tetragonal Bi2Ga2In2CdSe9 (P-42m) / ML-r²SCAN+rVV10 / hole effective mass mh*: 1.64 m₀
orthorhombic InAsSe3 (Cmc21) / ML-r²SCAN+rVV10 / hole effective mass mh*: 0.65 m₀
trigonal Ag2BaTe2 (P-3m1) / ML-r²SCAN+rVV10 / hole effective mass mh*: 0.52 m₀
TcF3 (R-3c) / ML-r²SCAN+U / hole effective mass mh*: 4.5 m₀
monoclinic Gd2Cs2Te3Se2 (C2) / ML-r²SCAN+rVV10 / hole effective mass mh*: 0.75 m₀
monoclinic Mn2NbO7P (Cm) / ML-r²SCAN+U / hole effective mass mh*: 5.3 m₀
tetragonal HoNaF4 (P4/nbm) / ML-DFT-r2SCAN / hole effective mass mh*: 5.5 m₀
triclinic C20H18CdN2O10 (P-1) / ML-r²SCAN+rVV10 / hole effective mass mh*: 12.0 m₀
AlV4Se8 (F-43m) / ML-r²SCAN+rVV10 / hole effective mass mh*: 3.06 m₀
tetragonal Ti2GeO5 (P4/nmm) / ML-r²SCAN+U / hole effective mass mh*: 1.83 m₀
Tl2BiInCl6 (R3) / ML-r²SCAN+rVV10 / hole effective mass mh*: 0.89 m₀
orthorhombic MoZnAlPO7 (Pnma) / ML-r²SCAN+U / hole effective mass mh*: 6.5 m₀
hexagonal LiNaCO3 (P-6) / ML-DFT-r2SCAN / hole effective mass mh*: 5.1 m₀
orthorhombic PtCa4SeO6 (Immm) / ML-DFT-r2SCAN / hole effective mass mh*: 1.68 m₀
Cs2TlAg3Cl3F3 (P-1) / ML-r²SCAN+rVV10 / hole effective mass mh*: 2.18 m₀
monoclinic YZnAgTe3 (Cm) / ML-r²SCAN+rVV10 / hole effective mass mh*: 0.45 m₀
triclinic Ta2SrF12 (P-1) / ML-r²SCAN+U+rVV10 / hole effective mass mh*: 19.9 m₀
KInCl4 (Pnma) / ML-r²SCAN+U+rVV10 / hole effective mass mh*: 4.6 m₀
triclinic C7H11NOS (P-1) / ML-r²SCAN+rVV10 / hole effective mass mh*: 7.7 m₀
monoclinic Cd2Rb2Te2S (C2/m) / ML-r²SCAN+rVV10 / hole effective mass mh*: 0.91 m₀
monoclinic RhCu4Ga4LiS10 (Cm) / ML-DFT-r2SCAN / hole effective mass mh*: 1.18 m₀
tetragonal Ba5OTe4 (I4) / ML-r²SCAN+rVV10 / hole effective mass mh*: 0.92 m₀
tetragonal BeSO4·4H2O (I-4c2) / ML-r²SCAN+rVV10 / hole effective mass mh*: 13.3 m₀
monoclinic Ta3U2Sr13P9N6 (P21) / ML-DFT-r2SCAN / hole effective mass mh*: 10.3 m₀
monoclinic AgCuK4Sb2 (C2/m) / ML-r²SCAN+rVV10 / hole effective mass mh*: 2.36 m₀
monoclinic Sn2Ba3As4 (C2/c) / ML-r²SCAN+rVV10 / hole effective mass mh*: 0.83 m₀
C26H22CuSn4O10 (P-1) / ML-r²SCAN+rVV10 / hole effective mass mh*: 11.9 m₀
monoclinic Mo3GdBaKO12 (Cc) / ML-r²SCAN+U / hole effective mass mh*: 12.8 m₀
triclinic C18H13NO2 (P-1) / ML-r²SCAN+rVV10 / hole effective mass mh*: 8.5 m₀
orthorhombic BiZn3Cs4Sb6 (Pna21) / ML-DFT-r2SCAN / hole effective mass mh*: 1.15 m₀
monoclinic KMg6P7O24 (P21/m) / ML-DFT-r2SCAN / hole effective mass mh*: 10.1 m₀
monoclinic SiAs (C2/m) / ML-r²SCAN+rVV10 / hole effective mass mh*: 0.50 m₀